Estimates, from a fitted model

Columns: ML-estimated band gap [electron volts]; ML-estimated Debye θ [K]
Sr4SbP0.25As0.75O | 1.42 259
Na2Fe0.89Ga0.11O4 | 1.56 359
CsTi3In2Ag3Te11 | 0.39 141
RbYTe3O8 | 3.51 244
LaNaSe2O8 | 4.98 348
K2PCu2O4 | 3.31 288
ZnP0.9As0.1Se3 | 2.31 195
Sn0.82Ge0.18Se | 0.89 189
Zn1.1Ga0.54Fe1.26Ge0.1O4 | 2.18 547
GaGdSSe | 1.59 233
SmVS4 | 1.51 270
triclinic Sc2S2.9O0.1 [P-1] | 2.18 412
CuIn0.88Ga0.12Se2 | 1.07 227
monoclinic Cs0.03Rb0.97TlCl4 [P21/c] | 3.33 120
Sr2Ni0.47Zn0.53TeO6 | 3.83 390
Na0.28K0.72Ag2PS4 | 2.91 224
GaAs0.31P0.69 | 2.10 406
Na2In2SnSe6 | 2.20 158
KCl0.2Br0.8 | 7.20 179
Cu0.19Zn0.81SeO3 | 3.07 312
hexagonal Li2.9K0.1N [P6/mmm] | 2.16 610
TaTe2Cu3Se2 | 1.77 213